Estimated by a model fitted to DFT

{"compound": "wurtzite AlN", "space_group": "P63mc", "system": "Fe_Al substitutional defect adjacent to Si at a site normally held by Al", "method": "ML-predicted HSE06", "binding energy (positive if they attract) (Fermi level at the valence band's top) [eV]": -0.37}
{"compound": "β-Si3N4", "system": "Al at a Si site next to Te substituting for N", "method": "estimated HSE06", "charge-neutral pair binding energy [eV]": 5.15}